Neural-network predictions for possibly hypothetical materials (not simulated directly).

compound; functional; remark; n-type Schottky barrier height [eV]
cadmium telluride (001)/tin triphosphide interface; ML-r2SCAN with HSE06 band edges; this method failed a lab check; 0.5
4H-SiC(0001)/Ti2Ga3 interface; ML-r2SCAN with HSE06 band edges; this method failed a lab check; 1.0
O-terminated diamond(110)/gallium interface; ML-r2SCAN with HSE06 band edges; this method failed a lab check; 3.9
indium phosphide (001)/niobium monosulfide interface; ML-r2SCAN with HSE06 band edges; this method failed a lab check; 0.3